Estimates, from a fitted model

Table. ML-estimated longitudinal sound velocity v_L [km/s].
Si2Pd3, 5.2
HfInOV, 4.77
BaMnBi, 2.96
Ba0.92Ni4Sb3.5Sn8.5, 4.13
BaSi(AsO4)2, 5.4
SmNi0.82Co0.18As (No. 216), 4.61
PB4, 13.1
P8Te, 4.47